| Crystal | Symmetry | System | Method | Site-exchange energy for two neighboring atoms [eV] |
|---|---|---|---|---|
| rhombohedral Ni₂SiO₄ | R3̄, no. 148 | Si–Ni exchange defect, charge: 0 | ML-r2SCAN meta-GGA | 4.2 |
| Ca17In2 | R-3m | Ca and In on each other's sites, charge: 0 | ML-r2SCAN meta-GGA | 0.8 |
| monoclinic UNaO₃Cl | P2₁/m, no. 11 | U–Cl exchange defect, charge: 0 | ML-r2SCAN meta-GGA | 5.9 |
| Zn4O3Te | P-43m | Te and O on each other's sites, charge: 0 | ML-r2SCAN meta-GGA | 3.0 |
| tetragonal Sc₄BBi₂ | I4/mmm, no. 139 | Bi–Sc exchange defect, charge: 0 | ML-r2SCAN meta-GGA | 4.7 |
| tetragonal palladium zinc arsenide (Pd₇ZnAs₂) | I4/mmm, no. 139 | Zn–As exchange defect, charge: 0 | ML-r2SCAN meta-GGA | 0.9 |
| orthorhombic Cu₅Al₃ intermetallic | Pbam, no. 55 | Al–Cu exchange defect, charge: 0 | ML-r2SCAN meta-GGA | 0.3 |
| tetragonal lanthanum copper antimonide (LaCuSb₂) | P4/nmm, no. 129 | Cu–Sb exchange defect, charge: 0 | ML-r2SCAN+rVV10 | 2.9 |
| cubic tin nickel carbide (SnNi₃C) | Pm3̄m, no. 221 | Sn–Ni exchange defect, charge: 0 | ML-r2SCAN meta-GGA | 2.9 |
| tetragonal manganese hafnium sulfide (Mn₂HfS₄) | P4₁22, no. 91 | Hf–Mn exchange defect, charge: 0 | ML-r2SCAN meta-GGA | 0.2 |
| monoclinic Y₅Ni₂ intermetallic | C2/c, no. 15 | Ni–Y exchange defect, charge: 0 | ML-r2SCAN meta-GGA | 3.2 |
| Zn2TiTe4 | P4/mmm | Zn and Te on each other's sites, charge: 0 | ML-r2SCAN+rVV10 | 3.2 |
| Hf3Cd3O | Fd-3m | Cd and Hf on each other's sites, charge: 0 | ML-r2SCAN+U | 2.0 |
| tetragonal Nb₃Ca₂ intermetallic | P4/mbm, no. 127 | Ca–Nb exchange defect, charge: 0 | ML-r2SCAN meta-GGA | 1.5 |
| orthorhombic Ta₁₀NiPdRh₈ intermetallic | Cmm2, no. 35 | Rh–Ta exchange defect, charge: 0 | ML-r2SCAN meta-GGA | 0.4 |
| tetragonal Ag₂SrP₄O₁₂ | P4/nbm, no. 125 | P–Sr exchange defect, charge: 0 | ML-r2SCAN meta-GGA | 7.2 |
| tetragonal lithium yttrium fluoride (LiYF₄) | I4₁/amd, no. 141 | Li–Y exchange defect, charge: 0 | ML-r2SCAN meta-GGA | 2.5 |
| Co5Sb2P | I4/mcm | Sb and Co on each other's sites, charge: 0 | ML-r2SCAN meta-GGA | 2.8 |
| Ta2O2N | P-3 | N and Ta on each other's sites, charge: 0 | ML-r2SCAN meta-GGA | 8.6 |
| MgBe3As6SeN12 | C2/c | N and Se on each other's sites, charge: 0 | ML-r2SCAN meta-GGA | 3.3 |
| trigonal ordered Ba₀.₅Sr₀.₅CuGe | P3̄m1, no. 164 | Cu–Ba exchange defect, charge: 0 | ML-r2SCAN meta-GGA | 3.2 |
| cubic SnSi₄Te₇ | I4̄3m, no. 217 | Si–Sn exchange defect, charge: 0 | ML-r2SCAN+rVV10 | 1.1 |
| Ho2BMgO | P4/mmm | Mg and B on each other's sites, charge: 0 | ML-r2SCAN meta-GGA | 4.1 |
| hexagonal Cu₃Au₃Ga intermetallic | P6₃/m, no. 176 | Ga–Cu exchange defect, charge: 0 | ML-r2SCAN meta-GGA | 0.3 |
| InAl2As3 | Cc | Al and In on each other's sites, charge: 0 | ML-r2SCAN meta-GGA | 0.0 |
| cubic BaPtSn intermetallic | P2₁3, no. 198 | Pt–Sn exchange defect, charge: 0 | ML-r2SCAN meta-GGA | 2.2 |
| tetragonal Ti₂AgAu₂ intermetallic | P4/nmm, no. 129 | Ag–Ti exchange defect, charge: 0 | ML-r2SCAN meta-GGA | 1.0 |
| tetragonal RhSn₃ intermetallic | P4₂/mnm, no. 136 | Sn–Rh exchange defect, charge: 0 | ML-r2SCAN meta-GGA | 2.4 |
| orthorhombic silver cadmium lead sulfide (Ag₂CdPbS₄) | Pmn2₁, no. 31 | Cd–Ag exchange defect, charge: 0 | ML-r2SCAN meta-GGA | 0.1 |
| orthorhombic Cr₃Mn₂Lu₂Y₃Si₅ | F222, no. 22 | Cr–Y exchange defect, charge: 0 | ML-r2SCAN meta-GGA | 2.2 |
| orthorhombic zirconium gallium silicide (Zr₂Ga₄Si₅) | Ibam, no. 72 | Ga–Zr exchange defect, charge: 0 | ML-r2SCAN meta-GGA | 1.7 |
| orthorhombic cobalt aluminum silicide (Co₅AlSi₂) | Immm, no. 71 | Si–Co exchange defect, charge: 0 | ML-r2SCAN meta-GGA | 1.4 |